ML estimates.

When vacancy-ordered double perovskite Cs2ZrCl6(100) contacted by orthorhombic TiSi(110) is calculated with ML-r2SCAN+rVV10 with HSE06 band edges (remark: this method failed a lab check), the n-type Schottky barrier height is 0.87 eV.
We ran ML-r2SCAN+rVV10 with HSE06 band edges on Pm-3m FeNi3(110) on Fm-3m Mg2Si(110) (remark: this method failed a lab check) and found that its n-type Schottky barrier height is 0.15 eV.
When rhombohedral Y6WO12(10-11) contacted by orthorhombic NiSi(001) is calculated with ML-r2SCAN+rVV10 with HSE06 band edges (remark: this method failed a lab check), the n-type Schottky barrier height is 0.46 eV.
We ran ML-r2SCAN+rVV10 with HSE06 band edges on monoclinic Ba3P14(010) contacted by hexagonal Zn(0001) (remark: this method failed a lab check) and found that its n-type Schottky barrier height is 0.71 eV.
When monoclinic HfO2(111) contacted by monoclinic TaSb2(001) is calculated with ML-r2SCAN+rVV10 with HSE06 band edges (remark: this method failed a lab check), the n-type Schottky barrier height is 1.25 eV.
When monoclinic Ba2TiO4(10-1) contacted by hexagonal Hf2S(10-12) is calculated with ML-r2SCAN+rVV10 with HSE06 band edges (remark: this method failed a lab check), the n-type Schottky barrier height is 1.19 eV.
We ran ML-r2SCAN+rVV10 with HSE06 band edges on rhombohedral MgCN2(01-12) contacted by hexagonal NbSe2(0001) (remark: this method failed a lab check) and found that its n-type Schottky barrier height is 4.39 eV.
We ran ML-r2SCAN+rVV10 with HSE06 band edges on Im-3m Nb(100) on R-3c SeO3(11-20) (remark: this method failed a lab check) and found that its n-type Schottky barrier height is -0.03 eV.